Neural-network predictions for real and hypothetical materials:

Calculations on Nd₂Ge₃O₉ (space group P-1) with ML-r²SCAN (remark: 4f levels left out) yield a band gap E_g neglecting spin-orbit coupling (r2SCAN) of 4.0 eV.

Calculations on La₂NaRhH₆ (space group P-3m1) with ML-r²SCAN yield a band gap E_g neglecting spin-orbit coupling (r2SCAN) of 0.6 eV.